Neural-network predictions for real and hypothetical materials (not first-principles results).

Calculations on AgScS2 (Cmm2) with ML-r2SCAN+rVV10 yield a mean phonon frequency of 182 cm-1.

Calculations on hexagonal beryllium cadmium tin arsenide BeCdSn$_2$As$_2$ (#186) with ML-r2SCAN yield a mean phonon frequency of 174 cm-1.

Calculations on monoclinic barium palladium oxide Ba$_2$Pd$_3$O$_8$ (#12) with ML-r2SCAN+U yield a mean phonon frequency of 342 cm-1.

With ML-r2SCAN+U+rVV10, we obtain for trigonal Cl$_4$CsI$_3$W$_3$ (#163) a mean phonon frequency of 149 cm-1.

Calculations on Tl2HgSnTe4 (I-42m) with ML-r2SCAN+rVV10 yield a mean phonon frequency of 78 cm-1.

With ML-r2SCAN, we obtain for HfTi2O (C2/c) a mean phonon frequency of 263 cm-1.

With ML-r2SCAN+rVV10, we obtain for monoclinic ordered In$_6$SiSb$_{4.5}$P$_{2.5}$ (#9) a mean phonon frequency of 159 cm-1.

Calculations on Zn2GeSnAs4 (I-42m) with ML-r2SCAN yield a mean phonon frequency of 165 cm-1.

Calculations on AgScF4 (Pnma) with ML-r2SCAN yield a mean phonon frequency of 242 cm-1.

With ML-r2SCAN, we obtain for orthorhombic manganese iron rhodium antimonide Mn$_2$FeRh$_4$Sb (#59) a mean phonon frequency of 168 cm-1.

Calculations on orthorhombic strontium lanthanum tantalum nitride Sr$_2$LaTaN$_4$ (#31) with ML-r2SCAN yield a mean phonon frequency of 297 cm-1.

Calculations on monoclinic Mg$_2$O$_8$Te$_3$ (#15) with ML-r2SCAN yield a mean phonon frequency of 358 cm-1.

With ML-r2SCAN+rVV10, we obtain for monoclinic thallium tin sulfide Tl$_2$Sn$_2$S$_3$ (#15) a mean phonon frequency of 121 cm-1.

With ML-r2SCAN+U, we obtain for monoclinic As$_2$NiO$_{10}$Ti$_2$ (#14) a mean phonon frequency of 417 cm-1.

With ML-r2SCAN+rVV10, we obtain for KNd2AlV2 (Fmmm) a mean phonon frequency of 140 cm-1.

Calculations on orthorhombic O$_2$SSeW$_2$ (#17) with ML-r2SCAN+rVV10 yield a mean phonon frequency of 313 cm-1.